Estimated by a model fitted to DFT

Formula	Functional	Remark	Result
tetragonal ZrH₂(101) deposited on tetragonal CuAl₂(101)	ML-estimated r2SCAN+rVV10	-	work of interfacial separation 2.1 J/m²
α-Ti₂Se(100) deposited on rhombohedral PdCoO₂(01-12)	ML-estimated r2SCAN+rVV10	-	work of interfacial separation 3 J/m²
CoAl(110) on LiYF4(112) (scheelite structure)	ML-estimated r2SCAN+rVV10	this method failed a lab check: a work of adhesion's change between two substrates	work of separation (WoS) 0.5 J/m²
orthorhombic OsP₂(001) deposited on orthorhombic CsS(010)	ML-estimated r2SCAN+rVV10	-	work of interfacial separation 1 J/m²
cubic LaTe(100) deposited on cubic Ir(100)	ML-estimated r2SCAN+rVV10	-	work of interfacial separation 3 J/m²
hexagonal Nb₅N₆(0001) deposited on cubic Ir(111)	ML-estimated r2SCAN+rVV10	-	work of interfacial separation 2.9 J/m²
orthorhombic ZnGeN₂(010) deposited on monoclinic Ta₂O₅(110)	ML-estimated r2SCAN+rVV10	-	work of interfacial separation 1.3 J/m²
tetragonal TiAl(101) deposited on hexagonal VB₂(10-11)	ML-estimated r2SCAN+rVV10	-	work of interfacial separation 3.9 J/m²
P6/mmm ThNi2(10-10) on I41/amd Mo2N(101)	ML-estimated r2SCAN+rVV10	-	work of interfacial separation 5.3 J/m²
P4/mmm BaNb7O9(001) on Fd-3m Si(100)	ML-estimated r2SCAN+rVV10	this method failed a lab check: work of separation	work of interfacial separation 1.1 J/m²
cubic AlP(110) deposited on trigonal CaMg₂Sb₂(0001)	ML-estimated r2SCAN+rVV10	-	work of interfacial separation 0.9 J/m²
pyrite-type PdAs₂(110) deposited on tetragonal TaAs(101)	ML-estimated r2SCAN+rVV10	-	work of interfacial separation 2.7 J/m²
Pm-3m YZn(110) on Fm-3m Pb(110)	ML-estimated r2SCAN+rVV10	-	work of interfacial separation 1.9 J/m²
cubic SrMg(110) deposited on rhombohedral RbYS₂(10-14)	ML-estimated r2SCAN+rVV10	this method failed a lab check: work of separation	work of interfacial separation 0.5 J/m²
interface between AgMg(110) and rock salt-structured VC(110)	ML-estimated r2SCAN+rVV10	this method has passed no lab check, and failed one on pairs that react	work of separation (WoS) 2.9 J/m²
hexagonal Ru(0001) deposited on tetragonal TaP(001)	ML-estimated r2SCAN+rVV10	-	work of interfacial separation 5.7 J/m²
hexagonal NbN(10-10) deposited on fcc Pd(100)	ML-estimated r2SCAN+rVV10	-	work of interfacial separation 2.6 J/m²
L12 Ni₃Si(110) deposited on cubic V₃Sn(100)	ML-estimated r2SCAN+rVV10	-	work of interfacial separation 4.8 J/m²
Pmmn CuTe(001) on P4/mmm TaRu(110)	ML-estimated r2SCAN+rVV10	-	work of interfacial separation 1.9 J/m²
orthorhombic ScSi(010) deposited on cubic K₂SiF₆(110)	ML-estimated r2SCAN+rVV10	this method failed a lab check: work of separation	work of interfacial separation 0.4 J/m²
P213 CoSi(110) on Cmcm Pd3S(001)	ML-estimated r2SCAN+rVV10	-	work of interfacial separation 3.1 J/m²
cubic ZrC(100) deposited on rhombohedral CrBr₃(0001)	ML-estimated r2SCAN+rVV10	this method failed a lab check: work of separation	work of interfacial separation 0.5 J/m²
hexagonal NiSb(10-10) deposited on tetragonal PdS(101)	ML-estimated r2SCAN+rVV10	this method failed a lab check: work of separation	work of interfacial separation 1.4 J/m²
hexagonal Nb₅N₆(10-12) deposited on cubic Ir(100)	ML-estimated r2SCAN+rVV10	-	work of interfacial separation 3.5 J/m²